ML-r²SCAN + SOC gives Ag₆TlNa₃Rb₂S₆ (No. 2) a r2SCAN+SOC band gap of 1.3 eV.
ML-DFT-r2SCAN gives Ge2Fe2Zn (Immm) an αs (opaque sample) of 45 %.
ML-r²SCAN+rVV10 predicts that Mn6Ge2PS3 (C2/m) has a R at λ = 450 nm of 44 %.
ML-r²SCAN+U gives Na2CoPt2O6 (C2/m) a volume per atom of 12 Å³/atom.